ML-r2SCAN + spin-orbit coupling gives BaLa2(SO6)(O2) (P-1, No. 2) a valence-band spin splitting of 0.00 meV.
ML-r2SCAN + spin-orbit coupling gives Na3GeTaSi3O12 (Ia-3, No. 206) a valence-band spin splitting of 0.00 meV.
ML-r2SCAN + spin-orbit coupling gives C10H8N12O2Zn2 (C2/c, No. 15) a valence-band spin splitting of 0.00 meV.
ML-r2SCAN + spin-orbit coupling gives Ca2SiO4 (P4_122, No. 91) a valence-band spin splitting of 0.03 meV.
ML-r2SCAN + spin-orbit coupling gives CsTl2BSe3 (P21/m) a valence-band spin splitting of 0.00 meV.
ML-r2SCAN + spin-orbit coupling gives Fe2Mn2SnO7 (P6_3, No. 173) a valence-band spin splitting of 0.04 meV.
ML-r2SCAN + spin-orbit coupling predicts that TlKPdCl4 (Pmmm, No. 47) has a valence-band spin splitting of 0.00 meV.
ML-r2SCAN + spin-orbit coupling gives Mo2O3(TaO4)2 (Pnma) a valence-band spin splitting of 0.00 meV.
ML-r2SCAN + spin-orbit coupling predicts that Sr6RhN2Br3 (C2/m, No. 12) has a valence-band spin splitting of 0.00 meV.
ML-r2SCAN + spin-orbit coupling predicts that Rb3Sc2F9 (R-3c, No. 167) has a valence-band spin splitting of 0.00 meV.
ML-r2SCAN + spin-orbit coupling predicts that Mg5Ir3Ru2Rh5S20 (P2, No. 3) has a valence-band spin splitting of 5.99 meV.
ML-r2SCAN + spin-orbit coupling gives Rb2KIrCl6 (Fm-3m, No. 225) a valence-band spin splitting of 0.00 meV.
ML-r2SCAN + spin-orbit coupling gives K2TeI6 (P2/m, No. 10) a valence-band spin splitting of 0.00 meV.
ML-r2SCAN + spin-orbit coupling predicts that Cs2Li(SCN)3 (Pna2_1, No. 33) has a valence-band spin splitting of 0.14 meV.
ML-r2SCAN + spin-orbit coupling gives Ca4GeBr4 (C2/m) a valence-band spin splitting of 0.00 meV.
ML-r2SCAN + spin-orbit coupling predicts that Mg4P2IBr (I-4) has a valence-band spin splitting of 0.09 meV.
ML-r2SCAN + spin-orbit coupling predicts that NaY8Ag7O16 (C2) has a valence-band spin splitting of 0.70 meV.
ML-r2SCAN + spin-orbit coupling gives BaTcS4Br (C2/m) a valence-band spin splitting of 0.00 meV.
ML-r2SCAN + spin-orbit coupling predicts that FrGaTe2 (C2/c, No. 15) has a valence-band spin splitting of 0.00 meV.
ML-r2SCAN + spin-orbit coupling gives Rb2BiAlO6 (R-3m, No. 166) a valence-band spin splitting of 0.00 meV.
ML-r2SCAN + spin-orbit coupling predicts that LiMg2NbN6 (P1, No. 1) has a valence-band spin splitting of 7.03 meV.
ML-r2SCAN + spin-orbit coupling predicts that Tl2AcLaS4 (P2/m) has a valence-band spin splitting of 0.00 meV.
ML-r2SCAN + spin-orbit coupling gives Ba9CaMg2Ru3O18 (R-3c) a valence-band spin splitting of 0.00 meV.
ML-r2SCAN + spin-orbit coupling predicts that Na2Al2Te3S (C2, No. 5) has a valence-band spin splitting of 22.18 meV.